Properties predicted by machine learning (not calculations)

TlPm4Se3 in I4/mmm, (110) surface by ML-DFT (r2SCAN) -> work function 2.73 eV